{"formula": "C₆H₆Li₂S₆", "sg": "C2/m", "xc": "ML-r2SCAN and r2SCAN+rVV10", "electronic dielectric constant": 3.91}